ML estimates (not calculations)

Calculations on R-3m Bi (01-12) deposited on F-43m ZnSe (110) with ML-r2SCAN+rVV10 with HSE06 band edges (remark: this method failed a lab check) yield a Schottky barrier height for electrons of 0.90 eV.

With ML-r2SCAN+rVV10 with HSE06 band edges, we obtain for Fddd TiSi2 (010) deposited on Fm-3m Rb2Se (110) (remark: this method failed a lab check) a Schottky barrier height for electrons of 0.44 eV.

With ML-r2SCAN+rVV10 with HSE06 band edges, we obtain for Pm-3m MgAg (100) deposited on C2/c Lu2SiO5 (20-1) (remark: this method failed a lab check) a Schottky barrier height for electrons of 1.32 eV.

With ML-r2SCAN+rVV10 with HSE06 band edges, we obtain for Im-3m Ta (110) deposited on F-43m InAs (110) (remark: this method failed a lab check) a Schottky barrier height for electrons of -0.49 eV.

With ML-r2SCAN+rVV10 with HSE06 band edges, we obtain for I4/mmm NbPd3 (001) deposited on P4_2/mnm MgSb2O6 (101) (remark: this method failed a lab check) a Schottky barrier height for electrons of -0.07 eV.

Calculations on P4/mmm NbIr (101) deposited on P4_12_12 TeO2 (100) with ML-r2SCAN+rVV10 with HSE06 band edges (remark: this method failed a lab check) yield a Schottky barrier height for electrons of 1.82 eV.

Calculations on I4/mcm W2B (001) deposited on P-42_1m BaSe3 (001) with ML-r2SCAN+rVV10 with HSE06 band edges (remark: this method failed a lab check) yield a Schottky barrier height for electrons of 0.68 eV.

With ML-r2SCAN+rVV10 with HSE06 band edges, we obtain for Fm-3m Ag (100) deposited on R-3m RbTmO2 (0001) (remark: this method failed a lab check; 4f levels left out) a Schottky barrier height for electrons of 4.44 eV.

Calculations on P2_12_12 Pd7Se4 (100) deposited on P-31m CaSb2O6 (10-12) with ML-r2SCAN+rVV10 with HSE06 band edges (remark: this method failed a lab check) yield a Schottky barrier height for electrons of 1.38 eV.

Calculations on Fm-3m LaBi (100) deposited on Pca2_1 HfO2 (100) with ML-r2SCAN+rVV10 with HSE06 band edges (remark: this method failed a lab check) yield a Schottky barrier height for electrons of 1.47 eV.

Calculations on P4/mmm PdHg (101) deposited on R-3m RbSmS2 (10-14) with ML-r2SCAN+rVV10 with HSE06 band edges (remark: this method failed a lab check; 4f levels left out) yield a Schottky barrier height for electrons of 1.06 eV.

Calculations on Fd-3m YRh2 (100) deposited on Pm-3m LaAlO3 (110) with ML-r2SCAN+rVV10 with HSE06 band edges (remark: this method failed a lab check) yield a Schottky barrier height for electrons of 1.07 eV.

With ML-r2SCAN+rVV10 with HSE06 band edges, we obtain for Pm-3n Nb3Te (100) deposited on F-43m CdSe (110) (remark: this method failed a lab check) a Schottky barrier height for electrons of -0.17 eV.

Calculations on Cmcm Pd3S(001) on Fm-3m KI(100) with ML-r2SCAN+rVV10 with HSE06 band edges (remark: this method failed a lab check) yield a Schottky barrier height for electrons of 2.08 eV.

Calculations on Fm-3m Pd (111) deposited on P6_3/mmc BaAgSb (0001) with ML-r2SCAN+rVV10 with HSE06 band edges (remark: this method failed a lab check) yield a Schottky barrier height for electrons of 0.80 eV.

Calculations on I4_1/amd YSi2 (001) deposited on P-62m SrP (10-10) with ML-r2SCAN+rVV10 with HSE06 band edges (remark: this method failed a lab check) yield a Schottky barrier height for electrons of 0.39 eV.